Estimated by a model fitted to DFT

crystal; theory; remark; work of separation [J/m²]
film of hexagonal Cr2AlC (0001) on cubic GaSb (110); ML-predicted r2SCAN+rVV10; this method failed a lab check: work of separation; 2.82
film of cubic Mo3Ge (100) on tetragonal Ta4N5 (001); ML-predicted r2SCAN+rVV10; -; 3.37
film of 1T'-MoTe2 (001) on hexagonal Mn5Ge3 (10-10); ML-predicted r2SCAN+rVV10; -; 0.76
film of tetragonal TiAl (101) on tetragonal CuGaS2 (103); ML-predicted r2SCAN+rVV10; this method failed a lab check: work of separation; 2.34
film of trigonal Ti2O (0001) on hexagonal PdTe (0001); ML-predicted r2SCAN+rVV10; -; 3.88
film of cubic VH2 (110) on tetragonal GeO2 (110); ML-predicted r2SCAN+rVV10; this method failed a lab check: work of separation; 1.87
Pnma Ir2Si(001) on P4/nmm BiOCl(001); ML-predicted r2SCAN+rVV10; this method failed a lab check: work of separation; 0.52
film of cubic CuCl (110) on monoclinic BiO2 (100); ML-predicted r2SCAN+rVV10; -; 0.26
I4/mmm Ca4As2O(001) on P-3m1 Er2O2Se(0001); ML-predicted r2SCAN+rVV10; -; 0.73
film of bcc Li (110) on half-Heusler ThNiSn (100); ML-predicted r2SCAN+rVV10; this method failed a lab check: work of separation; 1.39
Cmcm TiSi2(021) on Fd-3m SrPd2(110); ML-predicted r2SCAN+rVV10; -; 3.16
film of cubic Fe (110) on cubic PdCu3 (110); ML-predicted r2SCAN+rVV10; -; 3.4
film of trigonal Ag2F (01-11) on cubic Ir (111); ML-predicted r2SCAN+rVV10; -; 2.24
Im-3m Fe(111) on P63/mmc Pt2B(0001); ML-predicted r2SCAN+rVV10; -; 3.6
film of fluorite-type PtIn2 (111) on tetragonal LaOF (101); ML-predicted r2SCAN+rVV10; this method failed a lab check: work of separation; 0.69
film of hexagonal Nb5N6 (10-10) on cubic YMg (100); ML-predicted r2SCAN+rVV10; -; 4.36
film of trigonal Ta2C (10-10) on tetragonal CuAl2 (211); ML-predicted r2SCAN+rVV10; -; 3.99
film of trigonal Ni2In3 (0001) on cubic CeO2 (111); ML-predicted r2SCAN+rVV10; this method failed a lab check: work of separation; 0.92
Fm-3m SrSe(100) on Pnma Mg2SiO4(010); ML-predicted r2SCAN+rVV10; -; 0.96
film of hexagonal NbAu2 (11-20) on C49 ZrSi2 (021); ML-predicted r2SCAN+rVV10; -; 3.28
Fd-3m LuIr2(110) on Cc Ga2Se3(010); ML-predicted r2SCAN+rVV10; this method failed a lab check: work of separation; 2.26
film of tetragonal Ti2N (111) on tetragonal FePt (101); ML-predicted r2SCAN+rVV10; -; 4.16
Pm-3m AuZn(111) on Fd-3m C(111); ML-predicted r2SCAN+rVV10; this method failed a lab check: work of separation; 2.53
film of hexagonal Co (0001) on tetragonal Sr4As2O (001); ML-predicted r2SCAN+rVV10; this method failed a lab check: work of separation; 1.15